# Approximate values from a learned model

crystal  space group  system  theory  remark  result
junction between In0.125Al0.875As0.5625Sb0.4375 and InAsP (P fraction 0.75), coherently strained to (001)-oriented InP  -  -  ML-HSE06 + SOC  this method failed a lab check  conduction band lineup (second layer measured from the first layer) -0.76 eV
amorphous As65Y29Mg6 oxynitride with 28% N  -  -  ML-r2SCAN  a learned potential made the glass  ΔE_form -2.02 eV/atom
orthorhombic pentafluorophenylsilver  Cmcm  O_F defect, in the growth that favours it most  ML-r2SCAN+rVV10 with HSE06 band edges  further charges may be stable  energy of defect formation with the Fermi level at the gap centre 0.66 eV
orthorhombic LuFe4Si2 (0 0 1) surface  Pnnm  -  ML-r2SCAN  -  surface energy σ 2.17 J/m²